Machine-learning estimates, not calculations

Cmcm VB(111) on Pm-3m RuAl(100) by ML-estimated r²SCAN+rVV10 -> ideal work of separation 5.9 J/m2
cubic LaNi2(110) on rhombohedral Ge4As2Te7(0001) by ML-estimated r²SCAN+rVV10 (remark: this method failed a lab check: work of separation) -> ideal work of separation 1.9 J/m2
orthorhombic BaH2(001) on orthorhombic BaCu2S2(101) by ML-estimated r²SCAN+rVV10 -> ideal work of separation 1 J/m2
cubic Si(100) on orthorhombic Sr2Nb2O7(010) by ML-estimated r²SCAN+rVV10 -> ideal work of separation 1.1 J/m2
trigonal Ta2C(10-10) on hexagonal TaGe2(10-11) by ML-estimated r²SCAN+rVV10 -> ideal work of separation 4.6 J/m2
rhombohedral Ga2O3(01-12) on monoclinic HfS3(001) by ML-estimated r²SCAN+rVV10 -> ideal work of separation 0.4 J/m2
hexagonal PtSb(10-11) on cubic Ti3InN(100) by ML-estimated r²SCAN+rVV10 -> ideal work of separation 3.5 J/m2
trigonal CaMg2As2(10-11) on orthorhombic Rb2P3(111) by ML-estimated r²SCAN+rVV10 -> ideal work of separation 0.5 J/m2
hexagonal LaCu2(10-10) on tetragonal FePd(101) by ML-estimated r²SCAN+rVV10 -> ideal work of separation 3 J/m2
P63/mmc Tc(10-10) on Pnma YScO3(001) by ML-estimated r²SCAN+rVV10 (remark: this method failed a lab check: work of separation) -> ideal work of separation 1.9 J/m2
hexagonal Ru7B3(0001) on cubic AlP(111)B by ML-estimated r²SCAN+rVV10 (remark: this method failed a lab check: work of separation) -> ideal work of separation 3.8 J/m2
hexagonal Be(0001) on trigonal SrMg2N2(0001) by ML-estimated r²SCAN+rVV10 (remark: this method failed a lab check: work of separation) -> ideal work of separation 1.2 J/m2
I4/mmm La2BiO2(101) on I41md NbP(101) by ML-estimated r²SCAN+rVV10 -> ideal work of separation 1.7 J/m2
hexagonal Re(10-11) on tetragonal Nb5Te4(100) by ML-estimated r²SCAN+rVV10 -> ideal work of separation 1.8 J/m2
Cmcm NiB(110) on Pmn21 Cu2MgSiS4(010) by ML-estimated r²SCAN+rVV10 (remark: this method failed a lab check: work of separation) -> ideal work of separation 1.3 J/m2
Pm-3n Nb3Ge(111) on Pnma TiB(101) by ML-estimated r²SCAN+rVV10 -> ideal work of separation 4.7 J/m2